1. HfW2O8 (hafnium tungstate) in P-31c, W_Hf center: ML-HSE06 hybrid DFT (remark: further charges may be stable) donor level (+/0) above E_v 3.4 eV
2. GdIn3O6 in Pcca: ML-r2SCAN meta-GGA shear modulus 63 GPa
3. SrCa2Lu6SiGe2O18 in R-3: ML-r2SCAN+U m_h* 5 m0
4. Cu3VTe2Se2 in Cmm2: ML-HSE06 hybrid DFT high-frequency relative permittivity 8
5. WRh3 in P6_3/mmc: ML-PBEsol with spin–orbit coupling electron-phonon resistivity at 300 K 22 μΩ-cm
6. cubic HfRu(111) on rhombohedral MgCN2(01-12): ML-r2SCAN+rVV10 with HSE06 band edges (remark: this method failed a lab check) barrier height Φ_Bn 2.0 eV
7. Li55Sb12Se33 glass: ML-r2SCAN+rVV10 (remark: a learned potential made the glass) density (d) 4.0 g cm⁻³
8. bcc Nb(100) on orthorhombic Bi2TeO6(010): ML-r2SCAN+rVV10 with HSE06 band edges (remark: this method failed a lab check) barrier height Φ_Bn 0.2 eV
9. TaMgPd6 (311) surface in P4/mmm: an ML model of the study of adsorption in HSE06+D4 (starting from r2SCAN's structures) hydrogen adsorption energy E_ads at the HSE06-D4 level -0.9 eV
10. MgO2 (magnesium dioxide) in Pa-3, H_i center: ML-r2SCAN with HSE06 band edges (remark: further charges may be stable) acceptor level (0/-) above E_v 2.3 eV
11. RbNaAm2C4O12 in C2/c: ML-r2SCAN+rVV10 estimated energy band gap 0.5 eV
12. K2PtO3 in P6_3cm: ML-r2SCAN meta-GGA formation energy -1.2 eV atom⁻¹